Neural-network predictions for known or invented materials

formula; symmetry; functional; density of electronic states at εF [per eV per atom]
F2O6ScSr; No. 123; ML-DFT (r2SCAN); 0.347